# Output of a DFT surrogate

* ML GaTe/VS2 interface: ML-r2SCAN+rVV10 with HSE06 band edges (remark: this method failed a lab check) n-type Schottky barrier height 1.61 eV